melt-quenched amorphous zirconium-lanthanum-selenium-sulfur (22 at.% Zr, 16 at.% La, 44 at.% Se and 18 at.% S); ML-r2SCAN+rVV10 (remark: a learned potential made the glass); E_form -1.65 eV per atom